Machine-learning estimates, not calculations

β-Ga2O3, Cu at an interstitial site adjacent to an extra Ni atom between lattice sites; ML-HSE06 (remark: shallow levels aren't counted); transition level for +1/-1 relative to the VBM 4.08 eV
zinc-blende CdTe, substitutional Sn on the Cd sublattice diffusing with a Cd vacancy carrying total charge 0; estimated r2SCAN; rate-limiting migration barrier 1.43 eV
α-Al2O3 [R-3c], complex of beryllium substituting for aluminum and an Y_Al substitution; ML-predicted HSE06 (remark: shallow levels aren't counted); 0/-1 level, VBM-referenced 1.42 eV
InGaZnO4 [P2/m], Lu on Zn's site next to Si on Ga's site, an ordered alloy; ML-HSE06; charge-neutral pair binding energy -0.18 eV
YOF, diffusing As interstitials in the +3 charge state, rhombohedral; ML-estimated HSE06; rate-limiting migration barrier 1.84 eV
GaSb, Ge_i(+2), zinc-blende; estimated HSE06; migration barrier 1.23 eV
bulk 2H-WS2, Fe on W's site next to In on W's site; ML-estimated HSE06 (remark: shallow levels aren't counted); 0/-1 transition level relative to the CBM (downward) 1.44 eV
bixbyite In2O3, complex of the Ag-on-In substitution and an extra F atom between lattice sites at nearest-neighbour separation; ML-HSE06; stabilization energy of the pair in Ag_In(+1) + F_i(0) → Ag_In–F_i(+1) 0.41 eV
cubic Y2O3 [Ia-3], nearest-neighbor pair of a missing Y atom and a C_O substitution; estimated HSE06; energy lowering upon pairing, C_O(-1) + v_Y(-3) → C_O–v_Y(-4) -0.66 eV
m-ZrO2, Sn on Zr's site next to interstitial Na; ML-estimated HSE06 (remark: shallow levels aren't counted); transition level above valence band (+1/-1) 3.97 eV
α-SnO [P4/nmm], Ge on Sn's site next to N on O's site; ML-estimated HSE06; binding energy, neutral complex from neutral partners 0.21 eV
HfZrO4 [Pc], 1NN complex of the B-on-Zr substitution with a single Be atom replacing Hf, an ordered alloy; ML-HSE06 (remark: shallow levels aren't counted); ε(-3/-5) referenced to the valence band edge 5.54 eV
wurtzite GaN [P63mc], complex of gallium in place of one nitrogen atom and a Mn_Ga substitution; ML-predicted HSE06 (remark: shallow levels aren't counted); ε(-1/-2) − E_V 3.06 eV
monoclinic HfO2 [P21/c], interstitial Fe beside substitutional Ca on the Hf sublattice; ML-HSE06; energy lowering upon pairing, Ca_Hf(-2) + Fe_i(+1) → Ca_Hf–Fe_i(-1) 0.91 eV
zinc-blende InP [F-43m], As replacing an In atom next to a Nb_In substitution; surrogate HSE06; binding energy of the +4 complex -1.01 eV
4H-SiC [P63mc], nearest-neighbor pair of interstitial K and Mg at a Si site; ML-predicted HSE06 (remark: shallow levels aren't counted); thermodynamic 0/-1 level above the valence band 0.75 eV